ML-DFT (r2SCAN) gives Ga4In4Cu3Pt4Pd4 (Amm2, orthorhombic) a bulk modulus B_0 of 147 GPa.
ML-DFT (r2SCAN) gives ZrRb2O3 (Cmc2_1, orthorhombic) a bulk modulus B_0 of 42.2 GPa.